These calculated values have been blurred a little, so none is exact

α-Al2O3, vacant O site in the first coordination shell of N occupying one O site by approximate HSE06 => binding energy for N_O(0) + v_O(+2) → N_O–v_O(+2) 0.54 eV
Hf0.5Zr0.5O2 in hafnia's polar orthorhombic form, with Hf and Zr in alternate (001) planes, one Ga atom in place of a host Hf atom paired with F at a site normally held by O at nearest-neighbour distance by approximate HSE06 => binding energy of the +1 complex 0.41 eV
α-quartz SiO2, boron atom occupying a silicon site paired with gallium substituting for silicon by approximate HSE06 => transition level above valence band (-1/-2) 3.8 eV
GaSb [F-43m], vacancy-mediated B diffusion, zinc-blende, on Ga's site, paired with a vacancy of Ga, charge -3 by approximate r2SCAN => migration enthalpy (in all three dimensions) 2.41 eV